Estimates for ideal, clean interfaces

the NdSb(100) (Fm-3m)/Ti6O(0001) (P-31c) interface was studied in surrogate r2SCAN+rVV10, where its interfacial work of separation equals 2.27 J/m^2.

Within surrogate r2SCAN+rVV10, CoAl(110) on top of WO3(−101) (monoclinic tungsten trioxide type) (remark: this method failed a lab check: a work of adhesion's change between two substrates) is found to have an interfacial work of separation of 1.13 J/m^2.

Within surrogate r2SCAN+rVV10, the Pt(100) (Fm-3m)/NiSi(001) (Pnma) interface is found to have an interfacial work of separation of 4.87 J/m^2.

P63/mmc Sr(0001) on C2/m Ni3Sn4(001) was studied in surrogate r2SCAN+rVV10, where its interfacial work of separation equals 1.75 J/m^2.

the RuO2(101) (P42/mnm)/Ca2PI(0001) (R-3m) interface was studied in surrogate r2SCAN+rVV10 (remark: this method failed a lab check: work of separation), where its interfacial work of separation equals 0.38 J/m^2.

Within surrogate r2SCAN+rVV10, F-43m ScNiBi(110) on Fm-3m PbSe(110) is found to have an interfacial work of separation of 1.8 J/m^2.

Within surrogate r2SCAN+rVV10, the Mo2GaC(0001) (P63/mmc)/ScPt3(100) (Pm-3m) interface is found to have an interfacial work of separation of 5.12 J/m^2.

the PtTe2(0001) (P-3m1)/RuAl(111) (Pm-3m) interface was studied in surrogate r2SCAN+rVV10, where its interfacial work of separation equals 3.08 J/m^2.

Within surrogate r2SCAN+rVV10, the Ti3O(0001) (P-31c)/YGe(010) (Cmcm) interface is found to have an interfacial work of separation of 3.22 J/m^2.

Within surrogate r2SCAN+rVV10, the FePt(101) (P4/mmm)/TbMg(110) (Pm-3m) interface is found to have an interfacial work of separation of 3.18 J/m^2.

the CoAl(100) (Pm-3m)/ScAs(100) (Fm-3m) interface was studied in surrogate r2SCAN+rVV10, where its interfacial work of separation equals 4.48 J/m^2.

Within surrogate r2SCAN+rVV10, the Ti3Al(0001) (P63/mmc)/BaMoO3(110) (Pm-3m) interface is found to have an interfacial work of separation of 2.97 J/m^2.